Output of a DFT surrogate for real and hypothetical materials (not first-principles results)

K2PdSe2 (space group Immm, #71) by ML-r2SCAN+rVV10 → elastic constant (C11) 100 GPa
PdTi4(AsO4)6 (space group R-3) by ML-DFT-r2SCAN → elastic constant (C11) 124 GPa
Bi5P4Se (space group Immm, #71) by ML-DFT-r2SCAN → elastic constant (C11) 109 GPa
Mo6VRu5 (space group Cmmm, #65) by ML-DFT-r2SCAN → elastic constant (C11) 438 GPa
Ti2TaYC4 (space group P2/m) by ML-DFT-r2SCAN → elastic constant (C11) 458 GPa
Sc3PdIn5 (space group P-62m, #189) by ML-DFT-r2SCAN → elastic constant (C11) 128 GPa
Sc4P3As (space group Pmmm, #47) by ML-DFT-r2SCAN → elastic constant (C11) 191 GPa
ReNiGe (space group F-43m, #216) by ML-DFT-r2SCAN → elastic constant (C11) 280 GPa
Ni(WH3)2C2O4 (space group C2/c, #15) by ML-r2SCAN+U+rVV10 → elastic constant (C11) 83 GPa
Ca10Cu6NiO19 (space group C2, #5) by ML-DFT-r2SCAN → elastic constant (C11) 208 GPa
Rb2OsO5 (space group Pnma, #62) by ML-DFT-r2SCAN → elastic constant (C11) 47 GPa
Mg(TaF6)2 (space group P-1) by ML-r2SCAN+rVV10 → elastic constant (C11) 49 GPa
YTiSbO6 (space group P312, #149) by ML-DFT-r2SCAN → elastic constant (C11) 309 GPa
K2Na3Ca3Be5As7 (space group P4/nmm, #129) by ML-r2SCAN+rVV10 → elastic constant (C11) 113 GPa
LaPdAu (space group Pmma) by ML-DFT-r2SCAN → elastic constant (C11) 113 GPa
VMn2Pd9 (space group P4/mmm, #123) by ML-DFT-r2SCAN → elastic constant (C11) 215 GPa
Li3(TeO4)F (space group P-43m, #215) by ML-DFT-r2SCAN → elastic constant (C11) 77 GPa
ZrCuIn2 (space group P4/mmm, #123) by ML-DFT-r2SCAN → elastic constant (C11) 172 GPa
Ba6AlZn3InGa3 (space group P4/mmm) by ML-DFT-r2SCAN → elastic constant (C11) 52 GPa
Ca2LaSn6 (space group P6/mmm, #191) by ML-DFT-r2SCAN → elastic constant (C11) 77 GPa
Sr2CrF6 (space group P2_1/c, #14) by ML-r2SCAN+U → elastic constant (C11) 70 GPa
CaNi13 (space group Fm-3c, #226) by ML-DFT-r2SCAN → elastic constant (C11) 279 GPa
MnAg2F8 (space group C2/m, #12) by ML-r2SCAN+rVV10 → elastic constant (C11) 100 GPa
Sr4MnTiO8 (space group P4/mmm, #123) by ML-r2SCAN+U → elastic constant (C11) 260 GPa
NaHf2BO2 (space group P-3m1) by ML-DFT-r2SCAN → elastic constant (C11) 342 GPa
Ti7Mn8Ga (space group P4mm, #99) by ML-DFT-r2SCAN → elastic constant (C11) 177 GPa
RbIn4Cu15Sn12 (space group Imm2, #44) by ML-DFT-r2SCAN → elastic constant (C11) 125 GPa
Fr2Nb5Mo2O12F15 (space group Pa-3) by ML-DFT-r2SCAN → elastic constant (C11) 75 GPa
Ba3MoGa4 (space group P4/mmm) by ML-DFT-r2SCAN → elastic constant (C11) 59 GPa
Ca4Ti4GeSi3O20 (space group P1) by ML-DFT-r2SCAN → elastic constant (C11) 222 GPa
Ba3ZrS5 (space group I4/mcm, #140) by ML-r2SCAN+rVV10 → elastic constant (C11) 73 GPa
Mn3FeSn18H30C6O14 (space group Cmcm, #63) by ML-r2SCAN+rVV10 → elastic constant (C11) 65 GPa